Estimated by a model fitted to DFT

According to ML-predicted r2SCAN+rVV10, the Pm-3m BaNbO3 (100)/I-42m Cu2HgSiTe4 (001) interface (remark: this method failed a lab check: work of separation) has a work of separation W_sep of 1.04 J/m2. At the ML-predicted r2SCAN+rVV10 level, the CoSi (001)–Pd (001) interface (remark: this method has passed no lab check, and failed one on pairs that react) shows a work of separation W_sep of 3.87 J/m2. According to ML-predicted r2SCAN+rVV10, the I4/mmm Sr4As2O (001)/Fm-3m Tl2PtCl6 (111) interface has a work of separation W_sep of 0.81 J/m2. According to ML-predicted r2SCAN+rVV10, the Fm-3m CoSi2 (111)/Pm-3m FeRh (110) interface has a work of separation W_sep of 3.61 J/m2. At the ML-predicted r2SCAN+rVV10 level, Cmc21 Sr2Nb2O7(010) on Pm-3m PbTiO3(100) shows a work of separation W_sep of 1.32 J/m2. At the ML-predicted r2SCAN+rVV10 level, P-6m2 WN(10-10) on Pm-3m SrTiO3(100) (remark: this method failed a lab check: work of separation) shows a work of separation W_sep of 1.25 J/m2. At the ML-predicted r2SCAN+rVV10 level, the I-42d AgInSe2 (101)/F-43m GaN (110) interface shows a work of separation W_sep of 0.85 J/m2. According to ML-predicted r2SCAN+rVV10, the Fd-3m LaRh2 (110)/Fm-3m HfB12 (110) interface has a work of separation W_sep of 4.64 J/m2. At the ML-predicted r2SCAN+rVV10 level, the Pnnm PtGe2 (101)/P-6m2 WN (10-10) interface shows a work of separation W_sep of 1.38 J/m2. According to ML-predicted r2SCAN+rVV10, the P-62m Pd2Ge (11-21)/P-3m1 Ag2F (01-11) interface has a work of separation W_sep of 1.66 J/m2. At the ML-predicted r2SCAN+rVV10 level, Pm-3m RuAl(110) on Pa-3 PdAs2(110) shows a work of separation W_sep of 2.85 J/m2. According to ML-predicted r2SCAN+rVV10, the I4_1/amd Sn (100)/Fd-3m ZnCr2O4 (110) interface (remark: this method failed a lab check: work of separation) has a work of separation W_sep of 1.19 J/m2.